Si₀.₀₃₁₂₅Ge₀.₉₆₈₇₅/Si₀.₆₂₅Ge₀.₃₇₅ on a (001) Si₀.₅Ge₀.₅ substrate by ML-HSE06 + spin-orbit coupling => predicted band gap of Si₀.₆₂₅Ge₀.₃₇₅ 0.93 eV
GaP₀.₅Sb₀.₅/AlAs on a (001) AlAs₀.₇₅P₀.₂₅ substrate by ML-HSE06 + spin-orbit coupling => predicted band gap of AlAs 1.94 eV
GaAs₀.₁₈₇₅Sb₀.₈₁₂₅/In₀.₅Al₀.₁₂₅Ga₀.₃₇₅As₀.₈₁₂₅P₀.₁₈₇₅ on a (001) InP substrate by ML-HSE06 + spin-orbit coupling => predicted band gap of In₀.₅Al₀.₁₂₅Ga₀.₃₇₅As₀.₈₁₂₅P₀.₁₈₇₅ 0.95 eV
CdTe/Cd₀.₈₁₂₅Mg₀.₁₈₇₅Te on a (001) InP₀.₃₇₅Sb₀.₆₂₅ substrate by ML-HSE06 + spin-orbit coupling => predicted band gap of Cd₀.₈₁₂₅Mg₀.₁₈₇₅Te 1.51 eV
Hg₀.₁₂₅Mg₀.₈₇₅Te/Zn₀.₃₁₂₅Cd₀.₆₈₇₅Te on a (001) CdTe substrate by ML-HSE06 + spin-orbit coupling => predicted band gap of Zn₀.₃₁₂₅Cd₀.₆₈₇₅Te 1.30 eV
Al₀.₇₅In₀.₂₅N₀.₈₁₂₅Sb₀.₁₈₇₅/Al₀.₆₈₇₅Ga₀.₃₁₂₅As on a (110) Ge substrate by ML-HSE06 + spin-orbit coupling => predicted band gap of Al₀.₆₈₇₅Ga₀.₃₁₂₅As 2.09 eV
Si₀.₀₃₁₂₅Ge₀.₉₆₈₇₅/Si₀.₆₂₅Ge₀.₃₇₅ on a (110) Si substrate by ML-HSE06 + spin-orbit coupling => predicted band gap of Si₀.₆₂₅Ge₀.₃₇₅ 0.79 eV
GaAs₀.₈₇₅P₀.₁₂₅/In₀.₉₃₇₅Ga₀.₀₆₂₅As₀.₁₈₇₅P₀.₈₁₂₅ on a (001) InP substrate by ML-HSE06 + spin-orbit coupling => predicted band gap of In₀.₉₃₇₅Ga₀.₀₆₂₅As₀.₁₈₇₅P₀.₈₁₂₅ 1.17 eV